Source of all values: a machine-learned model estimating the named method's output, not calculations or measurements. Some random noise has been added.

For a system consisting of H occupying one O site adjacent to an interstitial C atom in quartz-type GeO2, the surrogate HSE06 binding energy (drop in energy from two distant neutral defects to one neutral pair) is 2.0 eV.
For the dopant segregation energy of the Ru interstitial in the interfacial region of BaGe/Si(111) (remark: an idealized interface), surrogate r2SCAN yields -1.5 eV.
When one B atom in an interstitial position at the TiSi2 (C54)/SiGe(110) interface (remark: an idealized interface) is treated with surrogate r2SCAN, the interface segregation energy (referenced to the dopant inside the semiconductor, negative if the best interface site attracts it) is about -4.30 eV.
If you need the bulk-to-interface segregation energy for the TiN/Si(001) heterointerface hosting C at a site normally held by Si (remark: an idealized interface), surrogate r2SCAN gives -0.7 eV.
For the dopant segregation energy for an extra Cl atom between lattice sites at the interface that Ge(111) forms with NiSi2 (remark: an idealized interface), the surrogate r2SCAN value is about -0.5 eV.
According to surrogate HSE06, the binding energy (cost of moving the two defects far apart, all species neutral) for a complex of the Mo_i defect and a single Mn interstitial at nearest-neighbour separation in zinc-blende GaAs equals 1.6 eV.
For a system consisting of rhombohedral trifluoride-type AlF3(01-12) coated with Al3Sc(111), with B at a coverage of 2/3 ML at the boundary (remark: not checked against measurements), the surrogate r2SCAN interfacial work of separation (both surfaces relaxed, impurity retained by the one that binds it more strongly) is 0.4 J/m2.
Applied to the first-neighbour pair formed by the Fe_Si substitutional defect and a single C atom replacing N in orthorhombic Si2N2O, surrogate HSE06 gives the defect-pair binding energy (all species neutral, positive for attraction) as about 2.5 eV.
With the surrogate r2SCAN functional, the bulk-to-interface segregation energy for W at an interstitial site where Yb meets Si(001) (remark: an idealized interface) works out to -0.8 eV.
Checked the surrogate r2SCAN relaxed work of separation (impurity left on the energetically preferred surface) for a film of Ta(110) on HfO2(001) (tetragonal zirconia structure) with a sheet density of 1.0e15 F atoms per cm² at the interface (remark: not checked against measurements) and got 0.8 J/m².
We consider the dopant-decorated vacancy ZnV in germanium after capturing interstitial Ta (remark: all defects neutral), for which the surrogate HSE06 interstitial-to-cluster binding energy is 3.09 eV.
Using surrogate HSE06, we find that the neutral-state binding energy for the Cu interstitial and an interstitial Li atom side by side in SiGe (F-43m) is 0.6 eV.
System: an interstitial Nb atom at the interface between ErBi (relaxed from COD 1539423) and Si(111) (remark: an idealized interface); functional: surrogate r2SCAN; segregation energy (final minus initial energy as the dopant leaves the semiconductor interior for the best interface site): -1.8 eV.
For TiN(001)/MoSi2(001) (molybdenum disilicide structure) with H at 0.20 monolayer coverage between film and substrate (remark: this method has passed no lab check, and failed one on pairs that react), we find the surrogate r2SCAN+rVV10 relaxed work of separation to be 1.62 J/m².
